Output of a DFT surrogate for possibly hypothetical materials

[ML-r²SCAN and r²SCAN+rVV10] orthorhombic BaPdCl4 in P212121: static dielectric constant = 7.5